At the ML-r²SCAN+rVV10 level, a-Nb<sub>22.2</sub>Si<sub>7.4</sub>O<sub>70.4</sub> (remark: a learned potential made the glass) shows a ΔE<sub>f</sub> of -2.86 eV per atom. According to ML-r²SCAN with HSE06 band edges, a copper vacancy (Vac<sub>Cu</sub>) in Cu<sub>3</sub>VS<sub>4</sub> (Pmn2<sub>1</sub>, #31) (remark: further charges may be stable) has an acceptor ionization energy (0/−1) of 0.02 eV. At the ML-r²SCAN level, the (110) surface of Zn2ReIr4B2As (P4/mbm) shows an E<sub>vac</sub> − E<sub>F</sub> of 4.80 eV. According to ML-r²SCAN, the Dy<sub>2</sub>ZnTa<sub>2</sub>WN<sub>6</sub> (001) surface (Cmcm, #63) has a surface formation energy of 2.21 J m⁻². According to ML-r²SCAN, Cu2ZnGeSe4 (I-42m) (at 300 K) has a lattice thermal conductivity without isotope scattering of 6.8 W m⁻¹ K⁻¹. At the ML-r²SCAN+rVV10 level, a neutral sodium vacancy (VNa) in Na<sub>5</sub>Si<sub>4</sub>Sn<sub>3</sub>As<sub>11</sub> (P2<sub>1</sub>/c, #14) (Na-rich) shows an energy of formation of 1.99 eV. According to ML-r²SCAN+U and PBEsol+U, GeTeO5 (P-1) has an ε<sub>∞</sub> of 3.95. At the ML-r²SCAN level, RuPd<sub>2</sub>Ga<sub>3</sub> (Pbcm, #57) shows an E<sub>f</sub> of -0.54 eV per atom. According to ML-r²SCAN, ZnTaAsO<sub>6</sub> (P312, #149) has an electron effective mass m* of 0.57 mₑ. At the ML-HSE06 level, the Bi<sub>2</sub>HfO<sub>4</sub>S (001) surface (Pc, #7) (from the bulk band edges) shows an IP of 5.90 eV. At the ML-r²SCAN+rVV10 level, tetragonal dicobalt boride (110) on a Heusler Co<sub>2</sub>FeGa(100) substrate, fit 3 (remark: this method failed a lab check) shows an ideal work of separation (W<sub>sep</sub>) of 5.74 J m⁻². According to ML-r²SCAN, ZrTi<sub>2</sub>C<sub>3</sub> (P-3m1, #164) has an intraband plasma frequency of 3.73 eV.